Learned estimates of DFT results for known or invented materials (not first-principles results):

crystal & space group & functional & result \\
\hline
BaZrSi4Al3 & P4/mmm & ML-r²SCAN & mean atomic volume 20.5 Å³/atom \\
Y3Mg3Cu5Si4 & P2/m & ML-r²SCAN & theoretical density 4.85 g/cm^3 \\
Sc4Ni2RhIn & R-3m & ML-r²SCAN & imaginary dielectric function ε2 (interband only) at 5 eV 10.1 \\
TaGd2TeIBr3Cl3 & Cm & ML-DD-r²SCANH with spin-orbit coupling & smallest vertical gap relative to the band gap Eg, both from DD-r2SCANH 0.017 eV \\